ML-r2SCAN+U predicts that Mo2MnCaSrF13 (P21212) has a hole mass of 27.7 m_e. ML-DFT (r2SCAN) gives InAu2Pd9 (P4/mmm) a bulk modulus of 172 GPa. ML-r2SCAN with HSE06's shift gives amorphous Si45Zr32Hf23 oxide (remark: a learned potential made the glass; this method failed a lab check) an estimated Tauc gap of 5.62 eV. ML-r2SCAN+rVV10 with HSE06 band edges predicts that the rock-salt NiO (100)/rhombohedral Cs2O (10-14) interface has a valence offset (film less substrate) of -0.37 eV. ML-hybrid DFT (HSE06) predicts that Fr2HfF6 (P-3m1) has an electronic permittivity of 2.27. ML-r2SCAN+rVV10 predicts that 6H SiC(0001)B on C2/c YNbO4(010) (remark: this method failed a lab check) has a work of separation of 1.97 J/m². ML-DFT (r2SCAN) gives Cs4CNBr3(31-42) surface (R3m) a surface energy of 0.15 J/m². ML-DFT (r2SCAN) gives Pd12YB4 (Im-3) a formation energy of -0.41 eV per atom. ML-HSE06 with spin–orbit coupling gives ZnCdSe (Zn fraction 0.375)/GaSb, strained to In0.5625Al0.4375As (001) (remark: this method failed a lab check) a hole barrier from the first layer into the second of -1.64 eV. ML-HSE06 with spin–orbit coupling gives InGaAs (In fraction 0.3125)/AlAsP (P fraction 0.875), strained to Al0.6875Ga0.3125P0.625Sb0.375 (110) (remark: this method failed a lab check) an electron barrier from the first layer into the second of 0.13 eV. ML-DFT (r2SCAN) predicts that Ga2CoMn5 (Fmmm) has a resistivity at 300 K of 50 μΩ cm. ML-r2SCAN+rVV10 predicts that AlAu3La (Cmme) has an estimated band gap of 0.00 eV. ML-DFT (r2SCAN) predicts that W4Zn3CaO16 (P2) has a hole mass of 3.3 m_e. ML-r2SCAN+rVV10 with HSE06 band edges predicts that a Li vacancy in FeLiSe2 (P42/mcm) (remark: further charges may be stable) has a transition level above valence band (0/-1) of 0.46 eV. ML-DFT (r2SCAN) gives NiGa13Al6La3Ba2 (Pmmm) a bulk modulus of 67 GPa. ML-hybrid DFT (HSE06) gives CuBaSeF(102) surface (P4/nmm) (from the bulk band edges) an ionization potential of 3.92 eV.